Machine-learning estimates, not calculations

According to ML-DFT-HSE06, the N_O-Re_Al associate in sapphire (Al2O3) (remark: shallow levels aren't counted) has a trap level Et − Ev (1+/2+) of 1.89 eV.
At the surrogate DFT-HSE06 level, Mn on Al's site next to Sn on Al's site in wurtzite AlN (P63mc) shows a binding energy (> 0 is attractive) for (Mn_Al–Sn_Al)^{•} formed from Mn_Al^{×} + Sn_Al^{•} of 0.09 eV.
At the estimated DFT-HSE06 level, B on Hf's site next to Mn on Hf's site in HfO2 (Pca21) (remark: shallow levels aren't counted) shows a trap depth Ec − Et (0/1+) of 4.99 eV.
According to surrogate DFT-HSE06, the Fe_In-Nb_In associate in InGaZnO4 (P2/m, #10) (compositionally ordered alloy) has a binding energy (> 0 is attractive) for neutral pair from neutral constituents of 1.26 eV.
At the ML-DFT-HSE06 level, the As_O-Zn_Ti associate in rutile (TiO2) shows a binding energy (> 0 is attractive) for neutral pair from neutral constituents of 3.4 eV.
At the ML-estimated DFT-HSE06 level, the Fe_i-N_i associate in Si shows a binding energy (> 0 is attractive) for neutral pair from neutral constituents of 1.46 eV.
At the ML-predicted DFT-HSE06 level, Sn on Ga's site next to interstitial Fe in beta-Ga2O3 (C2/m) shows a binding energy (> 0 is attractive) for (Sn_Ga–Fe_i)^{••} formed from Sn_Ga^{•} + Fe_i^{•} of -0.54 eV.
According to ML-predicted DFT-HSE06, the Sn_Ge-V_Si associate in zinc-blende Si0.5Ge0.5 (compositionally ordered alloy) (remark: shallow levels aren't counted) has a trap level Et − Ev (0/1+) of 0.07 eV.
At the surrogate DFT-HSE06 level, Cd on Zr's site next to interstitial Be in monoclinic ZrO2 (P21/c) (remark: shallow levels aren't counted) shows a trap depth Ec − Et (2−/0) of 0.42 eV.
According to surrogate DFT-HSE06, the P_In-Te_P associate in InP has a binding energy (> 0 is attractive) for (P_In–Te_P)^{•} formed from P_In^{×} + Te_P^{•} of 0.77 eV.
According to estimated DFT-HSE06, the N_Si-S_Si associate in β-SiC has a binding energy (> 0 is attractive) for neutral pair from neutral constituents of 1.21 eV.
According to surrogate DFT-HSE06, C on Ce's site next to Zn on Ce's site in ceria (CeO2) (Fm-3m) (remark: shallow levels aren't counted) has a trap level Et − Ev (2+/3+) of 0.4 eV.
According to estimated DFT-HSE06, Ti on Zr's site next to interstitial Co in HfZrO4 (Pc) (an ordered alloy) has a binding energy (> 0 is attractive) for (Ti_Zr–Co_i)^{••••} formed from Ti_Zr^{×} + Co_i^{••••} of 0.51 eV.
According to estimated DFT-r2SCAN, interstitial Ga (Ga_i) diffusion in fluorite-type CaF2 (singly positive) has a migration barrier of 1.11 eV.
At the estimated DFT-r2SCAN level, interstitial Mo (Mo_i) diffusion in ZnSe (singly positive) shows a migration barrier of 1.03 eV.
According to ML-DFT-HSE06, the Li_i-N_i associate in Ge has a binding energy (> 0 is attractive) for (Li_i–N_i)^{•} formed from Li_i^{•} + N_i^{×} of 0.59 eV.
At the ML-DFT-HSE06 level, the Cd_In-Hf_In associate in bixbyite In2O3 (Ia-3, #206) (remark: shallow levels aren't counted) shows a trap level Et − Ev (0/1+) of 0.41 eV.
At the ML-predicted DFT-r2SCAN level, Te migration by the interstitial mechanism in ZrSiO4 (I41/amd) (zircon-type, charge -2) shows a migration barrier of 0.6 eV.
According to estimated DFT-r2SCAN, diffusion of O-site C via O vacancies in rutile SnO2 (doubly negative) has a migration barrier of 3 eV.
According to ML-estimated DFT-HSE06, F on O's site next to interstitial Li in MgO (Fm-3m) has a binding energy (> 0 is attractive) for neutral pair from neutral constituents of 0.33 eV.
At the estimated DFT-HSE06 level, the I_O-V_O associate in cuprite (Cu2O) (remark: shallow levels aren't counted) shows a trap level Et − Ev (1−/1+) of 1.39 eV.
At the ML-predicted DFT-HSE06 level, the Ba_W-In_W associate in 2H-WS2 (P63/mmc, #194) shows a binding energy (> 0 is attractive) for neutral pair from neutral constituents of 1.07 eV.
According to ML-DFT-HSE06, Ba on Si's site next to C on Si's site in α-quartz SiO2 (P3221) has a binding energy (> 0 is attractive) for (Ba_Si–C_Si)^{×} formed from Ba_Si^{×} + C_Si^{×} of 2.09 eV.
According to surrogate DFT-HSE06, the Hf_Ga-P_N associate in GaN has a binding energy (> 0 is attractive) for (Hf_Ga–P_N)^{•} formed from Hf_Ga^{•} + P_N^{×} of -0.22 eV.
At the surrogate DFT-r2SCAN level, diffusion of O-site Cl via O vacancies in bixbyite Y2O3 (singly positive) shows a migration barrier of 2.71 eV.
According to ML-predicted DFT-HSE06, the Mg_C-Li_i associate in cubic diamond (C) has a binding energy (> 0 is attractive) for (Mg_C–Li_i)^{•} formed from Mg_C^{×} + Li_i^{•} of 2.72 eV.
At the estimated DFT-HSE06 level, diffusion of Cd-site Nb via Cd vacancies in CdTe (doubly negative) shows a migration barrier of 1.44 eV.
According to ML-estimated DFT-HSE06, Sr on B's site next to a vacancy of N in BN (F-43m) (remark: shallow levels aren't counted) has a trap level Et − Ev (2−/1−) of 5.25 eV.